These calculated values have been blurred a little, so none is exact.

At the approximate r2SCAN+rVV10 with HSE06 band edges level, the valence band step from Mo₀.₂₅W₀.₇₅S₂ to SiH for the Mo₀.₂₅W₀.₇₅S₂/SiH vdW heterojunction (remark: this method failed a lab check: barrier for holes) is about 0.4 eV.
Our approximate r2SCAN+rVV10 with HSE06 band edges estimate of the valence band step from BN to WSi₂N₄ for BN on WSi2N4 (remark: this method failed a lab check: barrier for holes) is 1.21 eV.
Going by approximate r2SCAN+rVV10 with HSE06 band edges, the valence band step from Mo₀.₇₅W₀.₂₅Se₂ to HfNCl for the Mo₀.₇₅W₀.₂₅Se₂/HfNCl vdW heterojunction (remark: this method failed a lab check: barrier for holes) should be about -1.66 eV.
The approximate r2SCAN+rVV10 with HSE06 band edges functional places the valence band step from PbO to HfNBr for the PbO/HfNBr vdW heterojunction (remark: this method failed a lab check: barrier for holes) at about -1.8 eV.
In the case of the WSe₂/CdI₂ vdW heterojunction (remark: this method failed a lab check: barrier for holes), the valence band step from WSe₂ to CdI₂ from approximate r2SCAN+rVV10 with HSE06 band edges is about -1.5 eV.
Q: What is the approximate r2SCAN+rVV10 with HSE06 band edges valence band step from Mo₀.₅W₀.₅Te₂ to PtSSe for the Mo₀.₅W₀.₅Te₂/PtSSe vdW heterojunction (remark: this method failed a lab check: barrier for holes)? A: about -1.6 eV.
For the ZnPS₃/arsenene vdW heterojunction (remark: this method failed a lab check: barrier for holes), approximate r2SCAN+rVV10 with HSE06 band edges gives the valence band step from ZnPS₃ to arsenene as about 1.40 eV.
